P-3m1 MgI2(0001) on Fd-3m C(111) / ML-r2SCAN+rVV10 / shortest nearest-neighbour distance across the interface 2.95 Å